## Zr₂Ge (space group Cm)
ML-r2SCAN results
bulk modulus: 125 GPa

## Na₂AgPS₄ (space group I-4)
ML-r2SCAN results
bulk modulus: 32.6 GPa

## CaIrInSn (space group C2/m)
ML-r2SCAN results
bulk modulus: 77 GPa

## Y4AsP2S (space group P2/m)
ML-r2SCAN+rVV10 results
bulk modulus: 92 GPa

## Rb₃Li₈S₆ (space group C2/m)
ML-r2SCAN results
bulk modulus: 29.1 GPa

## SrSF (space group C2/m)
ML-r2SCAN+U results
bulk modulus: 55 GPa

## As₂HfS₄ (space group Pbca)
ML-r2SCAN results
bulk modulus: 19.1 GPa

## Al₄In₄Po₃TeS₂O₆ (space group P-1)
ML-r2SCAN+rVV10 results
bulk modulus: 39.2 GPa